Machine-learning estimates, not calculations

{"formula": "HfO₂", "sg": "Pca2₁", "case": "La incorporated on the Hf sublattice complexed with a Hf monovacancy", "xc": "ML-estimated HSE06", "pairing energy for La(Hf) (q = -1) + V(Hf) (q = -2) -> (La(Hf)–V(Hf)) (q = -3) (positive = bound) [eV]": 0.44}
{"formula": "CdTe", "sg": "F-43m", "case": "Co migration by the interstitial mechanism, zinc-blende, charge 0", "xc": "surrogate HSE06", "migration barrier [eV]": 0.36}
{"formula": "α-Al₂O₃", "case": "Fe incorporated on the Al sublattice complexed with Cu in an interstitial position", "xc": "ML-estimated HSE06", "remark": "shallow levels aren't counted", "(0/−1) level relative to the valence band maximum [eV]": 6.66}
{"formula": "LiTaO3", "sg": "R3c", "case": "Ga migration by the interstitial mechanism, rhombohedral, charge +3", "xc": "estimated HSE06", "migration barrier [eV]": 1.93}
{"formula": "zinc-blende GaAs", "sg": "F-43m", "case": "Si incorporated on the Ga sublattice complexed with W incorporated on the Ga sublattice", "xc": "ML-estimated HSE06", "remark": "shallow levels aren't counted", "(+3/+2) level relative to the valence band maximum [eV]": 0.11}
{"formula": "monoclinic Ga₂O₃", "case": "In incorporated on the Ga sublattice complexed with Re incorporated on the Ga sublattice", "xc": "ML-estimated HSE06", "remark": "shallow levels aren't counted", "(+3/+2) level relative to the valence band maximum [eV]": 1.45}
{"formula": "alpha-quartz SiO2", "sg": "P3221", "case": "F on O's site next to Sr on Si's site", "xc": "surrogate HSE06", "pairing energy for Fermi level in the middle of the gap (positive = bound) [eV]": 4.32}
{"formula": "4H-SiC", "case": "N incorporated on the C sublattice complexed with Na incorporated on the C sublattice", "xc": "estimated HSE06", "pairing energy for N(C) (q = +1) + Na(C) (q = -1) -> (N(C)–Na(C)) (q = 0) (positive = bound) [eV]": 1.26}
{"formula": "zinc-blende Si₀.₅Ge₀.₅", "sg": "F-43m", "case": "K incorporated on the Ge sublattice complexed with Fe in an interstitial position, ordered alloy structure", "xc": "ML-estimated HSE06", "pairing energy for neutral defects (positive = bound) [eV]": 1.05}
{"formula": "wurtzite GaN", "case": "La incorporated on the Ga sublattice complexed with Y incorporated on the Ga sublattice", "xc": "estimated HSE06", "pairing energy for La(Ga) (q = +1) + Y(Ga) (q = 0) -> (La(Ga)–Y(Ga)) (q = +1) (positive = bound) [eV]": 0}
{"formula": "rutile TiO₂", "sg": "P4₂/mnm", "case": "F incorporated on the O sublattice complexed with Na in an interstitial position", "xc": "estimated HSE06", "pairing energy for F(O) (q = 0) + Naᵢ (q = +1) -> (F(O)–Naᵢ) (q = +1) (positive = bound) [eV]": -0.07}
{"formula": "rhombohedral YOF", "case": "diffusion of Y-site Fe via Y vacancies, charge state +2", "xc": "ML-r2SCAN", "migration barrier [eV]": 3.55}
{"formula": "InGaZnO₄", "sg": "P2/m", "case": "F incorporated on the O sublattice complexed with Ge incorporated on the Ga sublattice, ordered alloy structure", "xc": "surrogate HSE06", "pairing energy for F(O) (q = +1) + Ge(Ga) (q = +1) -> (F(O)–Ge(Ga)) (q = +2) (positive = bound) [eV]": -0.6}
{"formula": "zinc-blende InP", "case": "As incorporated on the In sublattice complexed with Hf incorporated on the In sublattice", "xc": "surrogate HSE06", "remark": "shallow levels aren't counted", "(+2/+1) level relative to the valence band maximum [eV]": 0.49}
{"formula": "wurtzite ZnO", "sg": "P63mc", "case": "Ca on Zn's site next to Mo on Zn's site", "xc": "estimated HSE06", "pairing energy for Fermi level at the valence band maximum (positive = bound) [eV]": 0.02}
{"formula": "β-Si₃N₄", "sg": "P6₃/m", "case": "S incorporated on the N sublattice complexed with a Si monovacancy", "xc": "surrogate HSE06", "pairing energy for S(N) (q = +1) + V(Si) (q = -2) -> (S(N)–V(Si)) (q = -1) (positive = bound) [eV]": 4.24}
{"formula": "CuAu-I ordered InGaAs2", "sg": "P-4m2", "case": "Mn on Ga's site next to interstitial Li, an ordered alloy", "xc": "ML-estimated HSE06", "pairing energy for Mn(Ga) (q = -1) + Liᵢ (q = +1) -> (Mn(Ga)–Liᵢ) (q = 0) (positive = bound) [eV]": 0.45}
{"formula": "h-BN", "case": "N antisite on the B site complexed with Se incorporated on the N sublattice", "xc": "ML-predicted HSE06", "remark": "shallow levels aren't counted", "(0/−1) level relative to the valence band maximum [eV]": 4.57}
{"formula": "2H-WS2", "sg": "P63/mmc", "case": "Re on W's site next to interstitial Mn", "xc": "surrogate HSE06", "pairing energy for Re(W) (q = +1) + Mnᵢ (q = +1) -> (Re(W)–Mnᵢ) (q = +2) (positive = bound) [eV]": -0.05}
{"formula": "diamond-cubic Ge", "case": "Au on a lattice site complexed with Te on a lattice site", "xc": "surrogate HSE06", "pairing energy for Fermi level at the conduction band minimum (positive = bound) [eV]": 1.66}
{"formula": "Si2N2O", "sg": "Cmc21", "case": "Cl on N's site next to Ga on Si's site", "xc": "ML-HSE06", "remark": "shallow levels aren't counted", "(−1/−3) level relative to the valence band maximum [eV]": 6.33}
{"formula": "rhombohedral LaAlO3", "sg": "R-3c", "case": "Cu on Al's site next to W on Al's site", "xc": "ML-estimated HSE06", "pairing energy for Fermi level at the valence band maximum (positive = bound) [eV]": -0.41}
{"formula": "cubic ZnTe", "case": "In incorporated on the Zn sublattice complexed with a Te monovacancy", "xc": "surrogate HSE06", "pairing energy for In(Zn) (q = +1) + V(Te) (q = 0) -> (In(Zn)–V(Te)) (q = +1) (positive = bound) [eV]": 0.61}
{"formula": "fluorite-type CaF₂", "case": "diffusion of Ca-site Sc via Ca vacancies, charge state -1", "xc": "estimated r2SCAN", "migration barrier [eV]": 2.5}
{"formula": "ceria (CeO2)", "sg": "Fm-3m", "case": "Se on O's site next to interstitial F", "xc": "estimated HSE06", "pairing energy for Se(O) (q = +4) + Fᵢ (q = -1) -> (Se(O)–Fᵢ) (q = +3) (positive = bound) [eV]": 1.52}
{"formula": "A-type La₂O₃", "case": "Ta incorporated on the La sublattice complexed with Fe in an interstitial position", "xc": "estimated HSE06", "pairing energy for Ta(La) (q = +2) + Feᵢ (q = +2) -> (Ta(La)–Feᵢ) (q = +4) (positive = bound) [eV]": 0.18}
{"formula": "HfZrO4", "sg": "Pc", "case": "Ag on Zr's site next to Zr on Hf's site, an ordered alloy", "xc": "ML-HSE06", "pairing energy for Ag(Zr) (q = -1) + Zr(Hf) (q = 0) -> (Ag(Zr)–Zr(Hf)) (q = -1) (positive = bound) [eV]": 0.21}
{"formula": "tetragonal GeO₂", "case": "As incorporated on the Ge sublattice complexed with C incorporated on the O sublattice", "xc": "ML-HSE06", "pairing energy for As(Ge) (q = +1) + C(O) (q = -1) -> (As(Ge)–C(O)) (q = 0) (positive = bound) [eV]": 1.27}
{"formula": "tetragonal ZrO₂", "case": "vanadium interstitial migration, charge state +5", "xc": "ML-estimated HSE06", "migration barrier [eV]": 2.5}
{"formula": "ZrSiO₄", "sg": "I4₁/amd", "case": "B incorporated on the Si sublattice complexed with Ti incorporated on the Zr sublattice", "xc": "ML-predicted HSE06", "pairing energy for B(Si) (q = -1) + Ti(Zr) (q = 0) -> (B(Si)–Ti(Zr)) (q = -1) (positive = bound) [eV]": 0.15}
{"formula": "wurtzite AlN", "sg": "P63mc", "case": "Cl on N's site next to Sn on Al's site", "xc": "ML-HSE06", "remark": "shallow levels aren't counted", "(0/−1) level relative to the valence band maximum [eV]": 5.12}
{"formula": "zinc-blende GaSb", "sg": "F-43m", "case": "La incorporated on the Ga sublattice complexed with H in an interstitial position", "xc": "surrogate HSE06", "pairing energy for Fermi level at the conduction band minimum (positive = bound) [eV]": 0.27}